| formula | space group | method | remark | result |
|---|---|---|---|---|
| (B2O3)0.274(SiO2)0.433(ZnO)0.293 glass | - | ML-r²SCAN+rVV10 | a learned potential made the glass | mean coordination of the cations 3.59 |
| CsMgAl4As3P2 | P-6m2 | ML-r²SCAN | - | electron mass (in the ab plane) 0.34 m_e |
| Zr3NbRh2 | P4/mmm | ML-r²SCAN | - | transverse sound speed 2.12 km/s |
| CaMg8Re(CN2)10 | P-3m1 | ML-r²SCAN | - | magnetisation 0.034 T |